These calculated values have been blurred a little, so none is exact.

The transition level above valence band (+3/+2) obtained with approximate r2SCAN for a Mg–C defect pair (Mg_Al–C_Al) in corundum (Al2O3) is about -0.93 eV.
In this work, the transition level above valence band (0/-1) for S vacancy in 2H-MoS2 (P63/mmc) at the approximate r2SCAN level is 0.35 eV.
The entry for C on N's site next to Ti on Al's site in wurtzite AlN (P63mc) records the approximate HSE06 transition level above valence band (+1/0) as about 0.3 eV.
Within approximate r2SCAN, the transition level above valence band (+2/+1) for an O substitutional in cubic diamond (C) comes to about -0.4 eV.
The short answer is that the approximate PBE0 transition level above valence band (+1/0) for F on O's site next to Si on Hf's site in monoclinic HfO2 (P21/c) is about 5.6 eV.
[approximate PBE0] The transition level above valence band (-1/-3) for a K–Mg defect pair (K_i–Mg_Si) in α-quartz SiO2 (P3221) (remark: the host may rearrange around Mg_Si–K_i(-3); Mg_Si–K_i(-3) may not be converged; at or just beyond a band edge in HSE06) is 8.07 eV.
For an O substitutional in C (Fd-3m), we find the approximate r2SCAN transition level above valence band (-1/-2) to be about 4.67 eV.
In the case of Mg on Ga's site next to S on O's site in beta-Ga2O3 (C2/m), the transition level above valence band (+1/-1) from approximate PBE0 is 2.51 eV.
Checked the approximate HSE06 transition level above valence band (0/-2) for a Sc–Ga defect pair (Sc_Zr–Ga_Zr) in m-ZrO2 (remark: the host may rearrange around Ga_Zr–Sc_Zr(0)) and got 1.58 eV.
For the transition level above valence band (0/-1) for a vacancy–C defect pair (V_O–C_O) in monoclinic HfO2, the approximate PBE0 value is 4.82 eV.
[approximate HSE06] The transition level above valence band (+1/-1) for a H–Ti defect pair (H_i–Ti_Ga) in monoclinic Ga2O3 (remark: at or just beyond a band edge in HSE06) is about 4.0 eV.
In this work, the transition level above valence band (-1/-2) for a F–Na defect pair (F_i–Na_Ca) in CaF2 (Fm-3m) at the approximate HSE06 level is about 3.1 eV.
Modelling a N–Y defect pair (N_i–Y_Al) in AlN with approximate HSE06, one finds that the transition level above valence band (+2/+1) is 0.5 eV.
We consider La on Hf's site next to W on Hf's site in HfZrO4 (Pc, an ordered alloy), for which the approximate r2SCAN transition level above valence band (-1/-2) is 4.1 eV.
For a vacancy–Al defect pair (V_N–Al_B) in hexagonal BN, the transition level above valence band (+1/0) expected from approximate PBE0 is 3.4 eV.
According to approximate HSE06, the transition level above valence band (-1/-2) for S on O's site next to a vacancy of O in α-quartz SiO2 (P3221) (remark: S_O–v_O(-2) has rearranged away from the named sites; the host may rearrange around S_O–v_O(-2)) equals 7.40 eV.
In the case of a Ti–La defect pair (Ti_Hf–La_Hf) in ordered Hf0.5Zr0.5O2 (Pc, ordered alloy) (remark: the host may rearrange around La_Hf–Ti_Hf(+1)), the transition level above valence band (+1/0) from approximate HSE06 is 0.6 eV.
For an In-site vacancy in CuAu-I ordered In0.5Ga0.5As (P-4m2, ordered alloy) (remark: v_In can rearrange into a lower defect), approximate r2SCAN gives the transition level above valence band (-1/-2) as 0.68 eV.
